Formula & Symmetry & Case & Method & Remark & Result \\
\hline
monolayer phosphorene on CoSi2(110) & - & - & ML-r2SCAN+rVV10 & - & rigid work of separation 1.93 J m⁻² \\
In$_{0.25}$Al$_{0.125}$Ga$_{0.625}$As/GaAs heterojunction, (001) orientation, at the in-plane lattice constant of InAs & - & - & ML-HSE06 + spin-orbit coupling & this method failed a lab check & hole barrier from In$_{0.25}$Al$_{0.125}$Ga$_{0.625}$As into GaAs -0.14 eV \\
amorphous 29.2Al$_2$O$_3$-54HfO$_2$-16.8Ga$_2$O$_3$ (mol%) & - & - & ML-r2SCAN+rVV10 & a learned potential made the glass & formation energy E$_f$ -3.16 eV/atom \\
ZnCdSe (Zn content 43.75%)/HgZnTe (Hg content 25%) heterojunction, (001) orientation, at the in-plane lattice constant of InAs$_{0.6875}$P$_{0.3125}$ & - & - & ML-HSE06 + spin-orbit coupling & this method failed a lab check & hole barrier from Zn$_{0.4375}$Cd$_{0.5625}$Se into Hg$_{0.25}$Zn$_{0.75}$Te -0.98 eV \\
monoclinic Ag$_5$Se$_3$ & C2/m, #12 & - & ML-r2SCAN+D4 & - & predicted E$_{gap}$ 0.00 eV \\
rhombohedral ZnPtF$_6$(01$\bar{1}$2)/rhombohedral Al$_2$O$_3$(01$\bar{1}$2) heterointerface & - & - & ML-r2SCAN+rVV10 with HSE06 band edges & - & hole barrier from ZnPtF$_6$ into Al$_2$O$_3$ 0.13 eV \\
AuSbF2 & P-6m2 & - & ML-r2SCAN+rVV10 & - & enthalpy of formation -1.34 eV/atom \\
tetragonal TaCo$_2$Cu & I4/mmm, #139 & - & ML-r2SCAN meta-GGA & - & predicted E$_{gap}$ 0.00 eV \\
Ba4TiIrO8 & Cmmm & - & ML-r2SCAN meta-GGA & - & bulk elastic modulus 114 GPa \\
Cu2HgSiS4 & Pmn21 & Nb on Si's site, in the growth that favours it most & ML-r2SCAN with HSE06 band edges & further charges may be stable & formation energy for E$_F$ in the middle of the band gap 1.32 eV \\
amorphous Al oxynitride with 34% N & - & - & ML-r2SCAN with HSE06's shift & a learned potential made the glass; this method failed a lab check & predicted Tauc band gap 4.41 eV \\
amorphous 71.1HfO$_2$-20.5Ga$_2$O$_3$-8.4WO$_3$ (mol%) & - & - & ML-r2SCAN+rVV10 & a learned potential made the glass & density 7.88 g/cc \\
rhombohedral Rb$_3$Bi$_3$ZrS$_8$ & R$\bar{3}$m, #166 & - & ML-r2SCAN+rVV10 & - & average electron effective mass 0.50 m_e \\
amorphous 76.8SnO$_2$·8.1In$_2$O$_3$·15.1ZnO & - & - & ML-r2SCAN+rVV10 & a learned potential made the glass & Young's modulus (Y) 123 GPa \\
film of hexagonal CdS(10$\bar{1}$0) on tetragonal Ba$_2$HfS$_4$(001) & - & - & ML-r2SCAN+rVV10 & this method failed a lab check & work per unit area to separate the interface into two free surfaces 0.61 J m⁻² \\
trigonal Mn$_2$Ge$_2$Te$_5$ & P$\bar{3}$m1, #164 & neutral tellurium vacancy, tellurium-rich environment & ML-r2SCAN+rVV10 & - & formation enthalpy 1.30 eV \\